PtCrSbO6 [No. 114] by ML-HSE -> estimated band-gap energy 2.66 eV
Hf0.64Sr0.36O0.66N0.66 glass by ML-r²SCAN+rVV10 (remark: a learned potential made the glass) -> tensile modulus 99 GPa
Na2Pb2S3(10-11) [No. 164] by ML-r²SCAN+rVV10 -> valence band maximum below the vacuum level 4.04 eV
Sr3PdAs2 [No. 62], H in an interstitial position by an ML model of the study of a defect (r²SCAN+rVV10, against HSE06's band edges) (remark: further charges may be stable) -> defect formation energy E_f (E_F at midgap, most favorable chemical potentials) 0.54 eV
K2RuONCl5 [Pnma] by ML-r²SCAN -> hole effective mass 12.5 m_0
ordered CdSe0.5S0.5(110) [No. 33] by ML-r²SCAN+rVV10 -> valence band maximum below the vacuum level 6.12 eV
Rh2Fe3Co6Si [No. 71] by ML-r²SCAN -> estimated band-gap energy 0.00 eV
Mg2SnS4(121) [No. 62], from the bulk band edges by ML-r²SCAN -> valence band maximum below the vacuum level 6.88 eV
CdAl12Sn5O24 [No. 6] by ML-r²SCAN (remark: without LO-TO splitting) -> ω_max(Γ) 948 cm-1
RbK2Cu2Cl6 [No. 12] by ML-HSE -> estimated band-gap energy 0.00 eV
Ba3ScInSb4 [No. 31] by ML-r²SCAN -> high-frequency dielectric constant ε_∞ (r2SCAN) 9.6
Cd2MnSe3 [No. 9] by ML-r²SCAN+rVV10 and PBEsol+U -> static k value 9.8
YAl3Ge3(0001) [No. 148] by ML-r²SCAN -> surface energy σ 0.83 J/m^2
CaAl2Ga2O7 [P63/mmc], Ca and Al on each other's sites, charge: 0 by ML-r²SCAN -> formation energy of a close antisite pair 3.25 eV
NbO(PO4) [No. 139], temp. 300 K by ML-r²SCAN+rVV10 -> lattice thermal conductivity without isotope scattering 9.9 W/(m·K)
Y2NbO5 [No. 2], neutral O vacancy, O-rich limit by ML-r²SCAN -> defect formation energy 6.00 eV